NiTe2O5 (010) surface (Pbcn, No. 60), from the bulk band edges / ML-DFT-HSE06 / ionization energy: 6.78 eV
Rb5AgP2 (rubidium silver phosphide) (Immm, No. 71), (211) surface plane, from the bulk band edges / ML-DFT-HSE06 / ionization energy: 2.17 eV